Surrogate-model predictions

Q: What does ML-estimated DFT-HSE06 give for a complex of H in an interstitial position and Li in an interstitial position in GaN (remark: shallow levels aren't counted)?
A: The E(2+/0) - E_VBM is 2.21 eV.

Task: estimate the estimated DFT-HSE06 result for a complex of a substitutional Y impurity at the Ga site and Fe in an interstitial position in GaSb.
Answer: binding energy Eb for Y_Ga⁰ + Fe_i¹⁺ → (Y_Ga-Fe_i)¹⁺ (energy released on pairing) 0.14 eV

Task: estimate the estimated DFT-HSE06 result for Al on Hf's site next to interstitial K in monoclinic HfO2 [P21/c] (remark: shallow levels aren't counted).
Answer: E(1+/0) - E_VBM 0.62 eV

Task: estimate the ML-DFT-r2SCAN result for Y-vacancy-assisted migration of Y-site Li in bixbyite Y2O3 (-5 charge state).
Answer: migration barrier 1.86 eV

Q: What does surrogate DFT-HSE06 give for a complex of Co in an interstitial position and N in an interstitial position in Si (remark: shallow levels aren't counted)?
A: The E(1+/0) - E_VBM is 0.19 eV.

Q: What does ML-DFT-HSE06 give for a complex of Be in an interstitial position and Cr in an interstitial position in beta-Si3N4?
A: The binding energy Eb for Be_i²⁺ + Cr_i²⁺ → (Be_i-Cr_i)⁴⁺ (energy released on pairing) is -1.84 eV.

Q: What does ML-estimated DFT-HSE06 give for a complex of a substitutional vanadium impurity at the Si site and a substitutional vanadium impurity at the Si site in 4H-SiC [P63mc, No. 186]?
A: The binding energy Eb for vanadium_Si¹⁻ + vanadium_Si⁰ → (vanadium_Si-vanadium_Si)¹⁻ (energy released on pairing) is 0.41 eV.

Q: What does estimated DFT-HSE06 give for a complex of a substitutional B impurity at the Ga site and a substitutional Si impurity at the Ga site in β-Ga2O3?
A: The binding energy Eb for EF at midgap (energy released on pairing) is 0.07 eV.

Q: What does ML-DFT-r2SCAN give for La interstitial migration in hexagonal BN (+1 charge state)?
A: The migration barrier is 0.4 eV.

Q: What does ML-estimated DFT-HSE06 give for a complex of a substitutional Be impurity at the W site and a substitutional C impurity at the W site in 2H-WS2 [P63/mmc, No. 194] (remark: shallow levels aren't counted)?
A: The E(1-/2-) - E_VBM is 0.58 eV.

Q: What does surrogate DFT-HSE06 give for a complex of a substitutional Si impurity at the O site and a substitutional Y impurity at the Al site in alpha-Al2O3 [R-3c, No. 167]?
A: The binding energy Eb for Si_O⁶⁺ + Y_Al⁰ → (Si_O-Y_Al)⁶⁺ (energy released on pairing) is 0.92 eV.

Q: What does surrogate DFT-HSE06 give for a complex of a substitutional Hf impurity at the Al site and K in an interstitial position in AlN?
A: The binding energy Eb for Hf_Al⁰ + K_i¹⁻ → (Hf_Al-K_i)¹⁻ (energy released on pairing) is 1.51 eV.